ML estimates for materials that may not exist.

Task: estimate the ML-r2SCAN+rVV10 result for Ti (0001) on AlF3 (01−12) (rhombohedral trifluoride type) (remark: this method failed a lab check).
Answer: interface separation energy 1.43 J/m2

Q: What does ML-r2SCAN+rVV10 give for CuAu (101) on Ti-terminated CaTiO3 (010) (orthorhombic perovskite type) (remark: this method failed a lab check)?
A: The interface separation energy is 0.99 J/m2.